Values estimated by a neural network for possibly hypothetical materials

Within ML-r2SCAN with HSE06 band edges, N_{i} in SnBi12O20 [I23, #197] (growth conditions giving the lowest defect formation energy) (remark: further charges may be stable) is found to have a defect formation enthalpy with the Fermi energy at midgap of 4.27 eV.

Within ML-r2SCAN+rVV10 with HSE06 band edges, Li_{Cd} in CdS [F-43m, #216] (remark: further charges may be stable) is found to have a (-/0) level relative to the valence band maximum of 0.25 eV.

Cd2O3H2 [P-3m1, #164] was studied in ML-r2SCAN, where its estimated band gap E_g equals 1.19 eV.

Within ML-r2SCAN+rVV10, Ag2SrSiS3O [Cm, #8] is found to have a m_e* of 0.28 m_0.

NbOCl2 (2L) was studied in ML-r2SCAN+rVV10 (remark: this method failed a lab check), where its work of separation equals 0.218 J m-2.

Within ML-HSE06 + spin-orbit coupling, AlAs/Al0.4375Ga0.5625As on Si0.5Ge0.5(001) (remark: this method failed a lab check) is found to have a band offset CBM(Al0.4375Ga0.5625As) − CBM(AlAs) of 0.30 eV.

the AuIn2(111)/1L GaTe contact was studied in ML-r2SCAN+rVV10, where its W_ad (unrelaxed) equals 0.33 J m-2.

Si0.45Y0.38Al0.17O1.07N0.437 glass was studied in ML-r2SCAN (remark: a learned potential made the glass), where its dielectric constant κ (static) equals 11.8.